These calculated values have been blurred a little, so none is exact

At the approximate DFT-HSE06 level, B on Al's site next to Si on Al's site in wurtzite AlN in P63mc shows a (2+/+) charge transition level above the VBM of 0.48 eV.